Please note that all values here are machine-learned estimates of the indicated method's results, not actual calculations or measurements. Some random noise has been added.

The binding energy (positive if they attract) (between neutral defects) that surrogate HSE06 hybrid DFT assigns to Cl on Sb's site next to interstitial Pd in zinc-blende GaSb (F-43m) is 1.12 eV.
The surrogate r2SCAN meta-GGA data give the segregation energy (final minus initial energy as the dopant leaves the semiconductor interior for the best interface site) for an extra Ag atom between lattice sites placed at the Sc5Pb3-on-Ge(001) interface (remark: an idealized interface) as about -2.3 eV.
For the BiBe3V cluster in diamond cubic elemental silicon, we find the surrogate HSE06 hybrid DFT total complex binding energy (summed formation energies of the neutral constituents minus that of the neutral cluster) to be 7.05 eV.
The value we adopt for the surrogate HSE06 hybrid DFT total binding energy (neutral cluster relative to all its separate neutral parts, positive if bound) of a vacancy whose nearest neighbours include one S and three In in diamond-cubic germanium is 5.30 eV.
Estimated interface segregation energy (referenced to the dopant inside the semiconductor, negative if the best interface site attracts it) for a substitutional Ga atom at the interface of NbAu2 on Si(111) (remark: an idealized interface) (surrogate r2SCAN meta-GGA): -0.7 eV.
Result for one Cr atom in an interstitial position at the plane of contact between TiPt3 and Si(111) (remark: an idealized interface), surrogate r2SCAN meta-GGA level, interfacial dopant segregation energy: about -1.6 eV.
Using surrogate r2SCAN meta-GGA, we find that the segregation energy for substitutional Bi at the plane of contact between Ca2N and Si(111) (remark: an idealized interface) is -1.8 eV.
Next is a single Cu interstitial at the buried interface of Pt-covered Ge(110) (remark: an idealized interface), where surrogate r2SCAN meta-GGA puts the interface segregation energy at about -1.5 eV.
For the Pd_i defect sitting between the a-B0.9Hf0.1O1.55 film and the Si(001) surface (remark: an idealized interface; a learned potential made the glass), the segregation energy at the surrogate r2SCAN meta-GGA level of theory is 0.14 eV.
If you need the capture energy (drop in energy on adding one neutral interstitial to the neutral cluster) for the vacancy-centred Sn4V cluster in germanium (Ge) after capturing O at an interstitial site, surrogate HSE06 hybrid DFT gives about 1.12 eV.
With exchange and correlation described by surrogate r²SCAN+rVV10, the relaxed work of separation (cost per unit area of detaching the film, with the impurity on the more favourable face) for Mo(110) on Hf-terminated SrHfO3(101) with C at an areal density of 3.0 nm^-2 where the two meet (remark: this method failed a lab check: a work of adhesion's change between two substrates) is about 1.65 J/m².
Entry for a single Be atom replacing Si where HfH2 meets Si(111) (remark: an idealized interface): surrogate r2SCAN meta-GGA segregation energy (energy change on moving the dopant from inside the semiconductor to its most stable interface site) = -1.48 eV.
Note that the surrogate HSE06 hybrid DFT E_bind (positive means attraction) for neutral pair from neutral constituents for Se_O-Ti_i in tetragonal SrTiO3 is 1.1 eV.
Note that the surrogate r2SCAN meta-GGA relaxed separation work (lower of the values for leaving the impurity on the film or on the substrate) for Au(111) on La2O3(0001) with H at 0.69 monolayer coverage between them (remark: not checked against measurements) is about 0.44 J/m².
We consider Ni at an interstitial site at an interface site in the Ta2AlC/Si(111) stack (remark: an idealized interface), for which the surrogate r2SCAN meta-GGA segregation energy (dopant energy at the best interface site minus that inside the semiconductor) is about -1.6 eV.
Surrogate r²SCAN+rVV10 | an overlayer of W(110) on SrMoO3(110) with N at an areal density of 10.1 nm^-2 at the buried interface (remark: this method has passed no lab check, and failed one on pairs that react) | relaxed adhesion energy (work per area to split the interface, minimized over which surface keeps the impurity) | 2.21 J/m²
Surrogate r2SCAN meta-GGA puts the segregation energy (dopant energy at the best interface site minus that inside the semiconductor) for the ZrB12/Si(110) heterointerface hosting substitutional Te on the Si site (remark: an idealized interface) at -0.8 eV.
